Ga2Re2TmV16 (R3m)
functional: ML-r²SCAN
L* (CIELAB colour): 81.5

AgAs4SiSn2 (I-42m)
functional: ML-r2SCAN+rVV10
L* (CIELAB colour): 67.6

CaSn4 (I4/mmm)
functional: ML-r²SCAN
L* (CIELAB colour): 82.8

MgV5 (Cmmm)
functional: ML-r²SCAN
L* (CIELAB colour): 78.1

InTi5Zn3Zr8 (Cmmm)
functional: ML-r²SCAN
L* (CIELAB colour): 79.5

Ir3La2Ta (Cmmm)
functional: ML-r²SCAN
L* (CIELAB colour): 77.1

Co2La2Rh (C2/m)
functional: ML-r²SCAN
L* (CIELAB colour): 79.5

Ga2Gd2Mg2Pd3 (P31m)
functional: ML-r²SCAN
L* (CIELAB colour): 77.2